Approximate values: calculated results with some random noise added.

The entry for monolayer MoTe2 on Cu(100) (remark: this method failed a lab check: a barrier's change between two contacts, against spectra) records the approximate r2SCAN+rVV10 with HSE06 band edges Schottky barrier Φ_n as 0.3 eV.
At the approximate hybrid DFT (HSE06) level, the pairing energy (neutral defects, positive = bound) for Hf on Al's site next to Si on Al's site in theta-Al2O3 (C2/m) is about 1.32 eV.
This section concerns interstitial Al (Al_i) diffusion in zinc monoselenide (#216, zinc-blende, singly positive), whose migration barrier in all three dimensions in approximate DFT (r2SCAN) is about 1.00 eV.
Next is F incorporated on the O sublattice paired with the Si vacancy in hafnon (hafnium(IV) silicate) (remark: the host may rearrange around F_O–v_Si(0); F_O–v_Si can rearrange into a lower defect; v_Si can rearrange into a lower defect), where approximate DFT (r2SCAN) puts the pairing energy ((F_O-V_Si)^0 from F_O^+ + V_Si^-, positive = bound) at 3.10 eV.
Going by approximate DFT (r2SCAN), the segregation energy at the most favorable site for Mg in Ta at 850 K should be -0.51 eV.
As for a substitutional B impurity paired with a substitutional C impurity in diamond cubic elemental silicon (#227), the pairing energy (neutral defects, positive = bound) with approximate hybrid DFT (HSE06) comes out at about -0.7 eV.
Note on Sn replacing Ga or In at the interface of In0.5Ga0.5As grown on InP(001) (at a coverage of 1.43 × 10¹⁴ atoms cm⁻²): energy at the Ga site in bulk In0.5Ga0.5As relative to the main interface site with approximate DFT (r2SCAN) is -0.06 eV.
The energy of segregation from the silicon interior to the interface obtained with approximate DFT (r2SCAN) for the Si/Si0.75Ge0.25(001) heterostructure with Pb replacing an interfacial Ge or Si atom (at a coverage of 1.66 × 10¹⁴ atoms cm⁻²) (remark: the alloy is an ordered stand-in) is -0.01 eV.
When Si migration by the vacancy mechanism in GaN (P63mc, wurtzite, on Ga's site, paired with a vacancy of Ga, charge -2) is treated with approximate DFT (r2SCAN), the migration energy barrier E_m parallel to the (0 0 1) plane is about 3.35 eV.
In this work, the segregation energy from bulk GaAs for Sn replacing Al or Ga at the interface of AlAs grown on GaAs(001) (at a coverage of 1.56 × 10¹⁴ atoms cm⁻²) at the approximate hybrid DFT (HSE06) level is about 0.1 eV.
For a system consisting of F incorporated on the O sublattice paired with Y incorporated on the Al sublattice in alpha-aluminum(III) oxide, the approximate PBE0 (-/+) charge transition level above the VBM is 7.3 eV.
Approximate DFT (r2SCAN) | arsenic occupying the nitrogen site at the boundary between the In0.25Ga0.75N layer and the underlying GaN(0001) (at a coverage of 0.71 × 10¹⁴ atoms cm⁻²) | segregation energy from bulk GaN | about -0.58 eV
Note on the cubic La2O3(110)/LaOF(100) interface: E_c(La2O3) - E_c(LaOF) with approximate r2SCAN+rVV10 with HSE06 band edges is -1.41 eV.
If approximate HSE06+SOC is used for the MgTe0.5625S0.4375–Al0.9375In0.0625Sb heterointerface, pseudomorphic on GaSb(110) (remark: this method failed a lab check: barrier for electrons), the resulting E_c(In0.0625Al0.9375Sb) - E_c(MgS0.4375Te0.5625) is 0.10 eV.
Going by approximate hybrid DFT (HSE06), the (-/0) charge transition level below the CBM for Li incorporated on the Zn sublattice paired with Li incorporated on the Zn sublattice in indium gallium zinc oxide (#10, ordered alloy) (remark: the host may rearrange around Li_Zn–Li_Zn(0)) should be 2.13 eV.
Approximate r2SCAN+rVV10 with HSE06 band edges E_c(La2O3) - E_c(CdSe) for the trigonal La2O3(0001)/hexagonal CdSe(11-20) interface: 2.20 eV.
Turning to the As–vacancy pair moving on the C sublattice in carbon (#227, diamond-cubic, singly negative) (remark: r2SCAN's barrier changed by -0.77 eV from the smaller supercell to the larger, so it may not be converged in the cell's size), the approximate hybrid DFT (HSE06) maximum saddle-point energy of jumps in which the solute moves amounts to about 8.43 eV.
